Machine-learning estimates, not calculations

With estimated r²SCAN, we obtain for diffusion of interstitial Mo in 3C-silicon carbide (F-43m) (2+ charge state) a migration barrier of 2.41 eV. Calculations on the Cr–vacancy pair moving on the Nb sublattice in niobium (Nb) with ML-predicted r²SCAN yield a migration barrier of 1.06 eV. With ML-r²SCAN, we obtain for Zn migration by the interstitial mechanism in Si2N2O (Cmc21) (orthorhombic, charge +1) a migration barrier of 0.51 eV. With surrogate r²SCAN, we obtain for diffusion of interstitial B in bixbyite yttrium oxide (Ia-3) (3+ charge state) a migration barrier of 2.05 eV. Calculations on diffusion of interstitial Cu in hexagonal lanthanum oxide (P-3m1) (neutral charge state) with estimated r²SCAN yield a migration barrier of 0.51 eV. Calculations on diffusion of interstitial Mn in magnesium oxide (MgO) (neutral charge state) with ML-predicted HSE06 yield a migration barrier of 0.29 eV. With surrogate r²SCAN, we obtain for diffusion of interstitial Sb in fluorite-type calcium fluoride (Fm-3m) (5+ charge state) a migration barrier of 2.91 eV. With ML-r²SCAN, we obtain for diffusion of interstitial Cl in rutile titanium dioxide (P42/mnm) (3+ charge state) a migration barrier of 1.32 eV. Calculations on diffusion of interstitial Co in polar orthorhombic hafnium oxide (Pca21) (1+ charge state) with ML-estimated r²SCAN yield a migration barrier of 1.98 eV. Calculations on diffusion of interstitial Pt in ordered zincblende In0.5Ga0.5As (P-4m2) (neutral charge state) with ML-predicted r²SCAN yield a migration barrier of 0.49 eV. Calculations on S migration by the interstitial mechanism in ZnSe (F-43m) (zinc-blende, charge -2) with ML-HSE06 yield a migration barrier of 0.98 eV. Calculations on diffusion of interstitial Be in rhombohedral lanthanum aluminate (R-3c) (2+ charge state) with ML-estimated HSE06 yield a migration barrier of 1.28 eV.